Properties predicted by machine learning for possibly hypothetical materials

Within ML-r²SCAN, amorphous Si₀.₈₃W₀.₁₁Ba₀.₀₆O₀.₅₆N₀.₉₉ (remark: a learned potential made the glass) is found to have a static relative permittivity εr of 8.8.
Ba2ScSbO6 in P21/c was studied in ML-G0W0 with spin-orbit coupling, where its estimated energy gap equals 6.12 eV.
The (001) surface of Co5Si2Cu in I4/mcm was studied in an ML model of the study of adsorption in HSE06+D4 (starting from r²SCAN's structures), where its E_ads of CO (HSE06+D4) equals -1.96 eV.
Within ML-HSE, trigonal La₂PH₃ in P-3m1 is found to have an estimated energy gap of 1.31 eV.
Within ML-HSE06 + SOC, an In₀.₁₂₅Al₀.₈₇₅As₀.₅₆₂₅Sb₀.₄₃₇₅/InAs₁₋ₓPₓ (x = 0.8125) heterostructure, coherently strained to (001)-oriented Al₀.₈₁₂₅Ga₀.₁₈₇₅Sb (remark: this method failed a lab check) is found to have a VBO (first layer relative to the second layer) of 0.20 eV.
amorphous Sb23Ge12As3Se62 was studied in an ML model of a learned potential, where its ρ equals 4.67 g/cm³.
an AlP/AlₓGa₁₋ₓP (x = 0.5625) heterostructure, coherently strained to (001)-oriented GaAs was studied in ML-HSE06 + SOC (remark: this method failed a lab check), where its VBO (first layer relative to the second layer) equals -0.27 eV.
Pd(111)/ZrSiO₄(100) (zircon type) was studied in ML-r²SCAN+rVV10 (remark: this method failed a lab check), where its ideal work of separation equals 1.00 J/m^2.
Within ML-r²SCAN, a neutral vacancy on the S sublattice (V_S) in orthorhombic Ag₂HgSiS₄ in Pmn2₁ (sulfur chemical potential at its upper limit) is found to have a formation energy E_f of 1.74 eV.
monoclinic KSbO₂ in C2/c was studied in ML-r²SCAN (remark: without LO-TO splitting), where its highest-frequency Γ mode without LO–TO splitting equals 635 1/cm.
BaPbGe in P2/m was studied in ML-r²SCAN+rVV10, where its estimated energy gap equals 0.00 eV.
TiAl(101)/Si-terminated La₂SiO₅(010) (X1 oxyorthosilicate type) was studied in ML-r²SCAN+rVV10 with HSE06 band edges, where its n-type Schottky barrier equals 1.58 eV.
An In substitutional on Cd (In_Cd) in tetragonal AgCd₂AlS₄ in I-42m was studied in ML-r²SCAN with HSE06 band edges (remark: further charges may be stable), where its (0/+1) level relative to the valence band maximum equals 2.42 eV.
K(110)/Mo-terminated MoC(0001) (tungsten carbide type) was studied in ML-r²SCAN+rVV10 (remark: this method failed a lab check), where its ideal work of separation equals 1.02 J/m^2.
Within ML-r²SCAN with HSE06 band edges, Si on As's site in VRuAs in F-43m (remark: further charges may be stable) is found to have a (−1/0) level relative to the valence band maximum of 0.00 eV.
monoclinic Be₂GeSiAs₄ in C2 was studied in ML-r²SCAN+rVV10, where its elastic shear modulus equals 61 GPa.
tetragonal chromium diselenide in I4₁/amd was studied in ML-r²SCAN, where its formation energy equals -0.64 eV per atom.
MnMo in Cm was studied in ML-r²SCAN, where its elastic shear modulus equals 78 GPa.
a KNbO₃/BaₓCa₁₋ₓHfO₃ (x = 0.5) heterostructure, coherently strained to (001)-oriented Sr₀.₅Ca₀.₅Hf₀.₂₅Sn₀.₇₅O₃ was studied in an ML model of a dielectric-dependent hybrid + SOC (remark: this method failed a lab check), where its VBO (first layer relative to the second layer) equals 0.46 eV.
Within ML-r²SCAN, the (100) surface of TlYTe4 in P4/nbm (from the bulk band edges) is found to have an ionization potential (IP) of 4.64 eV.
Within ML-r²SCAN+rVV10 with HSE06 band edges, a V₈N(110)/PbCl₂(100) Schottky contact (remark: this method failed a lab check) is found to have an n-type Schottky barrier of 1.35 eV.
Within ML-r²SCAN, quasi-harmonic to first order, orthorhombic La₂₀Ga₁₆Cu₅Ge₂₄ in Cmm2 is found to have an αV/3 at 300 K (r2SCAN) of 12.4 ppm/K.
Within ML-r²SCAN, Ru(O2)(SeO4) in Pnma is found to have a mh of 3.04 m0.
trigonal calcium antimonide in P3 was studied in ML-r²SCAN, where its optical dielectric constant calculated with r2SCAN equals 8.9.
Within ML-r²SCAN, the (100) facet of monoclinic CdTeS₃ in P2₁/c is found to have a surface formation energy of 0.18 J/m^2.
amorphous Al₀.₄₄Hf₀.₃₉Ca₀.₁₇O₀.₇₂N₀.₅₉ was studied in ML-r²SCAN with HSE06's shift (remark: a learned potential made the glass; this method failed a lab check), where its estimated optical band gap (Tauc) equals 3.77 eV.
Within ML-r²SCAN, Sr6Ag7Al16 in Fm-3m is found to have an estimated energy gap of 0.00 eV.
Within ML-r²SCAN, Bi3Ir on amorphous Al2O3 with 4.5 O/nm² between them (remark: a learned potential made the glass; this method failed a lab check) is found to have an effective work function of 4.85 eV.
Within ML-r²SCAN+rVV10, a neutral vacancy on the Se sublattice (V_Se) in tetragonal magnesium indium selenide in I-42m (selenium chemical potential at its upper limit) is found to have a formation energy E_f of 2.45 eV.
Within ML-r²SCAN+rVV10, the Ir(110)/1L-α-In₂Se₃ (octahedral In down) junction is found to have a rigid work of separation of 2.52 J/m^2.
amorphous Si74Al26 oxynitride with 19% N was studied in ML-r²SCAN+rVV10 (remark: a learned potential made the glass), where its Young's modulus equals 110 GPa.
largely disordered PdTi in contact with ZrO₂ was studied in ML-r²SCAN (remark: a learned potential made the glass), where its unrelaxed work of adhesion equals 4.06 J/m^2.